These calculated values have been blurred a little, so none is exact.

Approximate r2SCAN+rVV10 with HSE06 band edges puts the valence band offset (ZrS₂ relative to PtTeS) for a PtTeS/ZrS₂ heterobilayer (remark: this method failed a lab check: barrier for holes) at -0.6 eV.
[approximate r2SCAN+rVV10 with HSE06 band edges] The conduction band offset (Mo₀.₂₅W₀.₇₅Se₂ relative to SnSe₂) for a MoₓW₁₋ₓSe₂ (x = 0.25)/SnSe₂ heterobilayer is 0.66 eV.
Entry for monolayer phosphorene on V(110) (remark: the sheet didn't stay whole): approximate r2SCAN+rVV10 unrelaxed separation energy per unit area = about 6.23 J/m^2.
We consider Cl replacing O neighboring Ta replacing Zr in m-zirconia, for which the approximate r²SCAN metastable (+4/+3) level relative to the valence band maximum is about -0.6 eV.
Approximate r²SCAN (-1/-3) level relative to the valence band maximum for Al replacing La neighboring a missing La atom in A-type lanthanum oxide (remark: the host may rearrange around Al_La–v_La(-1); Al_La–v_La can rearrange into a lower defect): about 0.61 eV.
For a substitutional Si atom neighboring a C vacancy in diamond (carbon), we find the approximate HSE binding energy E_b for neutral pair from neutral constituents (positive means attraction) to be about 4.8 eV.
For a system consisting of the AlₓGa₁₋ₓAs (x = 0.4375)–In₀.₁₈₇₅Al₀.₈₁₂₅As₀.₉₃₇₅P₀.₀₆₂₅ heterointerface, strained to GaAs (001), the approximate HSE06 + spin-orbit coupling valence band offset (Al₀.₄₃₇₅Ga₀.₅₆₂₅As relative to In₀.₁₈₇₅Al₀.₈₁₂₅As₀.₉₃₇₅P₀.₀₆₂₅) is 0.24 eV.
Checked the approximate r²SCAN segregation energy at the most favourable site for gold containing dissolved selenium at 850 kelvin and got -0.93 eV.
Here the E_m (3D, upper bound) for migration of the Ge_Ta–v_Ta pair in tantalum nitride (P6̄m2, hexagonal, WC-type) is given by approximate r²SCAN as about 4.52 eV.
What does approximate r²SCAN give for the single-vacancy formation energy of migration of the Re_Ni–v_Ni pair in nickel (Fm3̄m, cubic, fcc)? 1.39 eV.
Question: For a Σ9(221) grain boundary in Cu with C in hole 2 and C in hole 3 and C for its roomy atom, what is the segregation energy per defect in approximate r2SCAN (VASP, on a learned potential's structure, coarse mesh)? Answer: -0.65 eV.
Next is C replacing N neighboring C replacing N in wurtzite aluminum nitride, where approximate r²SCAN puts the metastable (+1/0) level relative to the valence band maximum at about 0.08 eV.
Estimated (0/-2) level relative to the valence band maximum for Ca replacing Hf neighboring S replacing O in m-hafnium oxide (approximate r²SCAN): about 2.2 eV.
Applied to Na migration by the interstitial mechanism in Cu2O (Pn-3m, cuprite, charge +1), approximate HSE gives the energy barrier for three-dimensional migration as 0.1 eV.
The approximate r2SCAN+rVV10 with HSE06 band edges functional places the valence band offset (Ar relative to ZnSnF₆) for Fm-3m Ar(110) on R-3 ZnSnF6(01-12) at 0.7 eV.
Question: For Zn on Al's site in wurtzite AlN (P63mc), what is the (0/-1) level relative to the valence band maximum in approximate PBE0? Answer: 0.76 eV.
